These calculated values have been blurred a little, so none is exact

At the approximate DFT (r2SCAN) level, Mg hopping between interstitial positions in tetragonal SnO2 (space group No. 136) (rutile, q=+2) shows an Em along [0 0 1] of 0.45 eV.
At the approximate hybrid DFT (HSE06) level, a S substitutional paired with a C substitutional in diamond cubic Si (space group No. 227) shows an E(+/0) - E_VBM of 0.79 eV.
At the approximate hybrid DFT (HSE06) level, substitutional Ti on the Al site paired with substitutional Ga on the Al site in w-AlN shows an E(0/−) - E_VBM of 4.99 eV.
At the approximate hybrid DFT (HSE06) level, Zr on Hf's site next to a vacancy of Hf in HfO2 (space group Pca21) (remark: Zr_Hf–v_Hf(0) has rearranged away from the named sites; the host may rearrange around Zr_Hf–v_Hf(0); Zr_Hf–v_Hf can rearrange into a lower defect; v_Hf(0) can rearrange into a lower defect; the host may rearrange around v_Hf(0); v_Hf can rearrange into a lower defect) shows a binding energy of the complex (positive = bound) for Zr_Hf[0] + V_Hf[0] ⇌ (Zr_Hf–V_Hf)[0] of 0 eV.